Machine-learning estimates, not calculations

| crystal | case | theory | E$_b$ (positive means attraction) for La$_{Hf}$′ + P$_{Hf}$′′′ -> (La$_{Hf}$–P$_{Hf}$)′′′′ [eV] |
|---|---|---|---|
| baddeleyite-type hafnium oxide | phosphorus-for-hafnium substitution next to a lanthanum-for-hafnium substitution | estimated HSE06 | -0.06 |